Estimates for ideal, clean interfaces

{"compound": "CsCl-type ThTe(110) on top of orthorhombic ScAlN2(110) [wurtzite (10-10)]", "method": "ML-predicted r2SCAN+rVV10", "remark": "this method failed a lab check: work of separation", "work of separation [J/m^2]": 1.61}
{"compound": "Fd-3m MgCu2(111) on R-3m Ba3V2O8(0001)", "method": "ML-predicted r2SCAN+rVV10", "remark": "this method failed a lab check: work of separation", "work of separation [J/m^2]": 1.18}
{"compound": "δ-NbN(100) on top of cubic ZnS(100)", "method": "ML-predicted r2SCAN+rVV10", "remark": "this method failed a lab check: work of separation", "work of separation [J/m^2]": 0.9}
{"compound": "P63/mmc GaS(0001) on F-43m ScPdSb(100)", "method": "ML-predicted r2SCAN+rVV10", "work of separation [J/m^2]": 0.52}
{"compound": "stannite Ag2ZnSnS4(001) on top of tetragonal ZrO2(001)", "method": "ML-predicted r2SCAN+rVV10", "work of separation [J/m^2]": 0.38}
{"compound": "bcc Li(110) on top of hexagonal GaN(10-10)", "method": "ML-predicted r2SCAN+rVV10", "remark": "this method failed a lab check: work of separation", "work of separation [J/m^2]": 1.82}
{"compound": "cubic VN(100) on top of cubic V3Sb(111)", "method": "ML-predicted r2SCAN+rVV10", "work of separation [J/m^2]": 3.05}
{"compound": "hexagonal Ru7B3(10-10) on top of orthorhombic BaI2(001)", "method": "ML-predicted r2SCAN+rVV10", "remark": "this method failed a lab check: work of separation", "work of separation [J/m^2]": 1.13}
{"compound": "mullite-type Bi2Al4O9(001) on top of cubic AlAs(100)", "method": "ML-predicted r2SCAN+rVV10", "work of separation [J/m^2]": 1.51}
{"compound": "monoclinic Ni3Sn4(100) on top of cubic TiW(111) [bcc (111)]", "method": "ML-predicted r2SCAN+rVV10", "work of separation [J/m^2]": 4.4}
{"compound": "Imm2 Cu2GeTe3(010) on I4/mmm In(110)", "method": "ML-predicted r2SCAN+rVV10", "work of separation [J/m^2]": 0.67}
{"compound": "cubic Pd3Sn(100) on top of tetragonal CuAu(001)", "method": "ML-predicted r2SCAN+rVV10", "work of separation [J/m^2]": 4.4}
{"compound": "Pm-3n Nb3Au(100) on P21 HfZrO4(001) [ferroelectric hafnia (100)]", "method": "ML-predicted r2SCAN+rVV10", "remark": "this method failed a lab check: work of separation", "work of separation [J/m^2]": 2.7}
{"compound": "C2/m CuAl(11-2) on P-3m1 Sc2C(01-11)", "method": "ML-predicted r2SCAN+rVV10", "work of separation [J/m^2]": 2.67}
{"compound": "orthorhombic BaAg2(011) on top of tetragonal MoO2(101)", "method": "ML-predicted r2SCAN+rVV10", "work of separation [J/m^2]": 1.55}
{"compound": "Cd(0001) on Bi2O3(010) (bismite structure)", "method": "ML-predicted r2SCAN+rVV10", "remark": "this method failed a lab check: a work of adhesion's change between two substrates", "work of separation [J/m^2]": 0.47}
{"compound": "Ca(001) coating on X1 oxyorthosilicate-type La2SiO5(−101)", "method": "ML-predicted r2SCAN+rVV10", "remark": "this method failed a lab check: a work of adhesion's change between two substrates", "work of separation [J/m^2]": 0.91}
{"compound": "trigonal NiTe2(0001) on top of scheelite CaWO4(112)", "method": "ML-predicted r2SCAN+rVV10", "remark": "this method failed a lab check: work of separation", "work of separation [J/m^2]": 0.31}
{"compound": "I4/mmm WSi2(001) on P-3m1 SnSe2(0001)", "method": "ML-predicted r2SCAN+rVV10", "remark": "this method failed a lab check: work of separation", "work of separation [J/m^2]": 1.28}
{"compound": "P4/nmm TmOI(001) on P-3m1 CaCd2As2(0001)", "method": "ML-predicted r2SCAN+rVV10", "work of separation [J/m^2]": 0.33}
{"compound": "hexagonal Pd2Ge(11-21) on top of tetragonal Mo2B(101)", "method": "ML-predicted r2SCAN+rVV10", "work of separation [J/m^2]": 3.46}
{"compound": "Li(110) coating on W5Si3-type W5Si3(101)", "method": "ML-predicted r2SCAN+rVV10", "remark": "this method has passed no lab check, and failed one on pairs that react", "work of separation [J/m^2]": 2.31}
{"compound": "cubic Rb2O(111) on top of cubic NaCl(100)", "method": "ML-predicted r2SCAN+rVV10", "work of separation [J/m^2]": 0.21}
{"compound": "tetragonal ZrSiSe(001) on top of tetragonal PrOI(001)", "method": "ML-predicted r2SCAN+rVV10", "remark": "this method failed a lab check: work of separation", "work of separation [J/m^2]": 0.22}
{"compound": "CsCl-type TmTl(110) on top of cubic LaRh2(111)", "method": "ML-predicted r2SCAN+rVV10", "work of separation [J/m^2]": 2.38}
{"compound": "hexagonal PtSb(10-10) on top of hexagonal LaZn5(11-21)", "method": "ML-predicted r2SCAN+rVV10", "work of separation [J/m^2]": 1.75}
{"compound": "cubic YB6(111) on top of cubic BaMoO3(111)", "method": "ML-predicted r2SCAN+rVV10", "work of separation [J/m^2]": 3.25}
{"compound": "monoclinic CoGe(100) on top of cubic LaN(100)", "method": "ML-predicted r2SCAN+rVV10", "remark": "this method failed a lab check: work of separation", "work of separation [J/m^2]": 2.38}
{"compound": "trigonal SrMg2Sb2(0001) on top of rhombohedral KLaTe2(10-11)", "method": "ML-predicted r2SCAN+rVV10", "work of separation [J/m^2]": 0.41}
{"compound": "defect chalcopyrite ZnAl2Se4(001) on top of cubic NaCl(100)", "method": "ML-predicted r2SCAN+rVV10", "work of separation [J/m^2]": 0.5}
{"compound": "Sr(111) coating on Ta-terminated TaN(10−12) (tungsten carbide type)", "method": "ML-predicted r2SCAN+rVV10", "remark": "this method has passed no lab check, and failed one on pairs that react", "work of separation [J/m^2]": 1.83}
{"compound": "rhombohedral Bi(01-12) on top of cubic LaMg(110)", "method": "ML-predicted r2SCAN+rVV10", "work of separation [J/m^2]": 1.74}